# Surrogate-model predictions (not calculations)

| Crystal | Symmetry | System | Theory | Remark | Result |
|---|---|---|---|---|---|
| monoclinic CdPuCl6 | C2/m | - | ML-r2SCAN+rVV10 | - | valence-band hole effective mass 2.83 m_0 |
| monoclinic Au5Ge2Sb2 | C2/m | - | ML-r²SCAN | - | formation enthalpy 0.06 eV atom⁻¹ |
| triclinic Al3TiV2(PO4)6 | P1 | - | ML-HSE06 | - | estimated Eg 2.04 eV |
| orthorhombic Ac3AlSe6 | Cmc2_1 | P_Se defect | an ML model of the study of a defect (r2SCAN, against HSE06's band edges, with one trapped carrier's self-interaction removed) | further charges may be stable | ΔEf of the defect at midgap under optimal growth conditions for its formation 1.01 eV |
| amorphous 62.9PbO-14.3Bi2O3-13.7WO3-9.1SiO2 (mol%) | - | - | ML-r²SCAN | a learned potential made the glass | ε(0) 20.2 |
| rhombohedral tin | R-3m | arsenic dissolved at low concentration | ML-r2SCAN+rVV10 | - | heat of solution ΔH_sol from the pure element 0.27 eV |
| Fm-3m KCl(110) on P42/mnm ZnF2(110) | - | - | ML-r2SCAN+rVV10 | this method failed a lab check | work of separation 0.55 J/m² |
| Be3SiBi2As2O11 | Cmm2 | - | ML-r2SCAN+rVV10 | - | κL (avg., isotopically pure, 300 K, r2SCAN-BTE) 3.5 W/(m K) |